Neural-network predictions for real and hypothetical materials (not first-principles results).

[ML-r²SCAN] hexagonal Ga₃Si₆Sn₃Pd₂ (space group #186): bandwidth of hyperbolic dispersion = 0.000 eV
[ML-r²SCAN] tetragonal indium gallium germanide (InGa₂Ge₂) (space group #127): bandwidth of hyperbolic dispersion = 0.000 eV
[ML-r²SCAN] orthorhombic cerium palladium silicide (CePd₂Si) (space group #63): bandwidth of hyperbolic dispersion = 0.000 eV
[ML-r²SCAN] tetragonal Pt₆Sn₉Zn₅Y₈La₁₂ (space group #129): bandwidth of hyperbolic dispersion = 0.000 eV
[ML-r²SCAN] trigonal Pd-Pt-Zn compound PdPtZn (space group #156): bandwidth of hyperbolic dispersion = 0.000 eV
[ML-r²SCAN] monoclinic Mg-Cu compound Mg₇Cu₅ (space group #12): bandwidth of hyperbolic dispersion = 0.000 eV
[ML-r²SCAN] tetragonal Ca-Ir-Co compound CaIr₃Co₄ (space group #123): bandwidth of hyperbolic dispersion = 0.000 eV
[ML-r²SCAN] tetragonal hafnium tantalum manganese germanide (HfTaMn₂Ge₄) (space group #99): bandwidth of hyperbolic dispersion = 0.000 eV